Rough figures, taken from calculations and perturbed at random.

The table lists the approximate HSE06 barrier to migration along the (0 0 1) plane for Va_O-mediated S_O diffusion in SnO (P4/nmm, tetragonal, neutral charge state) (remark: The lowest form's or the saddle's largest moves, in the smaller cell and then in HSE06, add up to over 0.8 Å, so HSE06's value is less sure) as 1.8 eV.
Approximate r2SCAN predicts the unrelaxed Wad for the HfO2–crystalline Ni3Ti interface (remark: a learned potential made the glass) to be about 2.99 J m⁻².
The binding energy for Mg_Si^{×} + O_i^{×} -> (Mg_Si-O_i)^{×} (isolated defects minus complex) that approximate PBE0 assigns to a magnesium dopant on a silicon site complexed with an oxygen interstitial defect in beta-Si3N4 (remark: Mg_Si–O_i(0) can rearrange into a lower defect; Mg_Si–O_i can rearrange into a lower defect) is 1.9 eV.
Within approximate r2SCAN, the upper-bound migration energy Em parallel to the (0 1 0) plane for diffusion of interstitial palladium in ordered Hf0.5Zr0.5O2 (Pc, ordered ferroelectric, neutral charge state) comes to about 1.10 eV.
If approximate r2SCAN is used for the Ta(Be) alloy at 650 K, the resulting lowest site segregation energy ΔE_seg is about -2.87 eV.
The predicted conduction band offset ΔEc (positive if lower in ZnTe) for the junction between ZnTe and CdS1−xSex (x = 0.8125), coherently strained to (001)-oriented ZnTe, using approximate HSE06 + spin-orbit coupling, is -1.3 eV.
The table lists the approximate r2SCAN ΔE_seg (In0.5Ga0.5As bulk → interface) for substitutional Sn on the Al, Ga or In site at the In0.5Al0.5As/In0.5Ga0.5As(001) heterointerface (0.72×10¹⁴ per cm²) as 0.07 eV.
The approximate r2SCAN result for the lowest site segregation energy ΔE_seg of the Ta(Cl) alloy at 900 K is -2.79 eV.
The approximate HSE06 binding energy for neutral pair from neutral constituents (isolated defects minus complex) for an aluminum dopant on a magnesium site complexed with a boron dopant on a magnesium site in MgO (Fm-3m) (remark: Al_Mg–B_Mg can rearrange into a lower defect) is about 1.05 eV.
